# Approximate values from a learned model for known or invented materials (not first-principles results)

1. film of Be4B on Si (111), with La segregated at the interface: ML-r2SCAN interfacial energy 0.74 J/m2
2. film of Nb4N5 on Si (110): ML-r2SCAN interfacial energy 1.40 J/m2
3. film of YIn on AlGaAs2 (110): ML-r2SCAN interfacial energy -0.75 J/m2
4. film of Mo3Si on 4H-SiC (0001): ML-r2SCAN interfacial energy 2.24 J/m2